Predictions of a model fitted to DFT for possibly hypothetical materials:

SnTe3 (Im-3m), (310) surface by ML-r2SCAN+rVV10 -> γ_surf 0.32 J/m2
CaMg₂Si₂(103) (I4/mmm) by ML-r2SCAN meta-GGA -> workfunction 3.78 eV
Cr₃Ga₂Ag₁₂Ir₃ (P4/mmm) by ML-r2SCAN meta-GGA -> average linear thermal expansivity at room temperature 15.6 10⁻⁶/K
LaNb₃O₉ (P2/m), neutral O vacancy, at the O-rich extreme by ML-r2SCAN meta-GGA -> ΔE_f 4.81 eV
NiTe₂RhSe₂ (P4/nmm) by ML-r2SCAN meta-GGA -> ħω_p 3.54 eV
Ga/Si0.5Ge0.5 on Si(001) by ML-HSE06 + spin-orbit coupling (remark: this method failed a lab check) -> valence band offset of Ga with respect to Si₀.₅Ge₀.₅ 0.24 eV
cubic RbBr(110)/orthorhombic MgB₄(001) by ML-r2SCAN+rVV10 (remark: this method failed a lab check) -> work per unit area to separate the interface into two free surfaces 0.52 J/m2
interface between WB₂ and AlP(110) by ML-r2SCAN with HSE06 band edges (remark: this method failed a lab check) -> φ_Bn 0.55 eV
orthorhombic Si₂N₂O(110)/wolframite InNbO₄(010) by ML-r2SCAN+rVV10 (remark: this method failed a lab check) -> work per unit area to separate the interface into two free surfaces 2.52 J/m2
KRb₃Y₂Br₁₀ (C2/c) by ML-r2SCAN+rVV10 -> valence-band hole effective mass 7.3 m0
AlRuO₄(111̄) (P2₁/c) by ML-r2SCAN meta-GGA -> γ_surf 1.30 J/m2
Sr₂Ir₂Zn₃Ga (Cm) by ML-r2SCAN meta-GGA -> estimated energy band gap 0.00 eV
PaTa₂Sb₄Pd₂₁ (P2/m) by ML-r2SCAN meta-GGA -> room-temperature resistivity 50 micro-ohm cm
β-Al1.25Ga0.75O3/β-Al0.25In0.25Ga1.5O3 on β-Al0.25In0.25Ga1.5O3(−201) by an ML model of a dielectric-dependent hybrid + spin-orbit coupling (remark: this method failed a lab check) -> conduction band offset of β-Al₀.₂₅In₀.₂₅Ga₁.₅O₃ with respect to β-Al₁.₂₅Ga₀.₇₅O₃ -0.87 eV
Sr₁₆RhZr₃Pd₁₂O₄₈ (R3m) by ML-r2SCAN meta-GGA -> compression modulus 142 GPa
interface of In₀.₅Ga₀.₅As with AlAs₀.₅P₀.₅, coherently strained to (001)-oriented GaAs by ML-HSE06 + spin-orbit coupling (remark: this method failed a lab check) -> valence band offset of In₀.₅Ga₀.₅As with respect to AlAs₀.₅P₀.₅ 0.92 eV